Estimated by a model fitted to DFT

When Fm-3m VN(100) on P63/mmc WSe2(0001) is calculated with estimated r2SCAN+rVV10 (remark: this method failed a lab check: work of separation), the work of separation is 0.6 J/m².
When C2/m CuAl(001) on P63/mmc MnSb(10-10) is calculated with estimated r2SCAN+rVV10, the work of separation is 1.9 J/m².
We ran estimated r2SCAN+rVV10 on P63/mmc Ti(0001) on P-3m1 MgAl2C2(0001) (remark: this method failed a lab check: work of separation) and found that its work of separation is 2.6 J/m².
When a hexagonal V2AlC(10-10)/cubic LuRh2(110) stack is calculated with estimated r2SCAN+rVV10, the work of separation is 3.1 J/m².
We ran estimated r2SCAN+rVV10 on P4/mmm CoPt(100) on R3m InSe(0001) (remark: this method failed a lab check: work of separation) and found that its work of separation is 1.1 J/m².
We ran estimated r2SCAN+rVV10 on a corundum-type Mg4Nb2O9(0001)/rhombohedral Sb2Te3(0001) stack and found that its work of separation is 0.5 J/m².
We ran estimated r2SCAN+rVV10 on P63/mmc Ti2AlC(0001) on Fm-3m Cs2GeF6(111) (remark: this method failed a lab check: work of separation) and found that its work of separation is 2.8 J/m².
When Cu(111) on an O-ended PtCoO2(0001) (delafossite type) substrate is calculated with estimated r2SCAN+rVV10 (remark: this method has passed no lab check, and failed one on pairs that react), the work of separation is 3 J/m².
We ran estimated r2SCAN+rVV10 on a NaCl-type PaN(100)/rhombohedral GeTe(11-20) stack (remark: this method failed a lab check: work of separation) and found that its work of separation is 1.5 J/m².
We ran estimated r2SCAN+rVV10 on Pt(001) on an YSi(010) (CrB type) substrate (remark: this method has passed no lab check, and failed one on pairs that react) and found that its work of separation is 4.4 J/m².
We ran estimated r2SCAN+rVV10 on an orthorhombic Ir2Si(001)/cubic VN(100) stack and found that its work of separation is 2.1 J/m².
We ran estimated r2SCAN+rVV10 on a tetragonal Nb4N5(001)/cubic TiN(100) stack and found that its work of separation is 2 J/m².
We ran estimated r2SCAN+rVV10 on an orthorhombic K2PtS2(011)/rhombohedral MoS2(0001) stack and found that its work of separation is 0.3 J/m².
We ran estimated r2SCAN+rVV10 on an orthorhombic Y3Ge4(001)/hexagonal Ta2GaC(0001) stack and found that its work of separation is 3.7 J/m².
We ran estimated r2SCAN+rVV10 on I41/amd YPO4(100) on F-43m YNiSb(110) and found that its work of separation is 1.6 J/m².
We ran estimated r2SCAN+rVV10 on a cubic LaRu2(111)/cubic ScAs(100) stack and found that its work of separation is 1.7 J/m².
When P3m1 CuScS2(11-20) on I-4 ZnIn2Te4(001) is calculated with estimated r2SCAN+rVV10, the work of separation is 1 J/m².
We ran estimated r2SCAN+rVV10 on a hexagonal TiSe(10-10)/orthorhombic Ag3AsS4(110) stack (remark: this method failed a lab check: work of separation) and found that its work of separation is 1.5 J/m².
When an orthorhombic MoGe2(101)/orthorhombic NiGe(001) stack is calculated with estimated r2SCAN+rVV10, the work of separation is 3.2 J/m².
When a rhombohedral Ti5Al2C3(0001)/trigonal CaZn2As2(10-11) stack is calculated with estimated r2SCAN+rVV10 (remark: this method failed a lab check: work of separation), the work of separation is 2.3 J/m².
We ran estimated r2SCAN+rVV10 on Au(111) on an Al-ended Ta2AlC(0001) (211 MAX type) substrate (remark: this method has passed no lab check, and failed one on pairs that react) and found that its work of separation is 3.3 J/m².
When a CuAu-I-type MnPt(001)/cubic TaC(100) stack is calculated with estimated r2SCAN+rVV10, the work of separation is 3 J/m².
We ran estimated r2SCAN+rVV10 on Au(001) on an Al2O3(01−12) (corundum structure) substrate (remark: this method failed a lab check: a work of adhesion's change between two substrates) and found that its work of separation is 0.9 J/m².
We ran estimated r2SCAN+rVV10 on a B1 ErAs(100)/tetragonal CdAs2(100) stack (remark: this method failed a lab check: work of separation) and found that its work of separation is 0.8 J/m².
We ran estimated r2SCAN+rVV10 on an orthorhombic NdBO3(101)/cubic C(100) stack and found that its work of separation is 0.9 J/m².
We ran estimated r2SCAN+rVV10 on a hexagonal Sm(0001)/orthorhombic Ti6Ge5(011) stack and found that its work of separation is 2.6 J/m².
We ran estimated r2SCAN+rVV10 on Immm Nb3B4(001) on Cmcm HfSi2(010) and found that its work of separation is 4.3 J/m².
When a hexagonal Be(0001)/rhombohedral Ba2NF(10-14) stack is calculated with estimated r2SCAN+rVV10 (remark: this method failed a lab check: work of separation), the work of separation is 1 J/m².
When a hexagonal TaB2(0001)/antifluorite K2S(111) stack is calculated with estimated r2SCAN+rVV10 (remark: this method failed a lab check: work of separation), the work of separation is 0.5 J/m².
We ran estimated r2SCAN+rVV10 on a tetragonal Hf3Ge2(110)/cubic La(111) stack and found that its work of separation is 3.1 J/m².
When P213 CoSi(110) on P42/mnm IrO2(100) is calculated with estimated r2SCAN+rVV10, the work of separation is 3.7 J/m².
We ran estimated r2SCAN+rVV10 on a monoclinic TaSe3(10-2)/orthorhombic Nb2B3(010) stack and found that its work of separation is 2.3 J/m².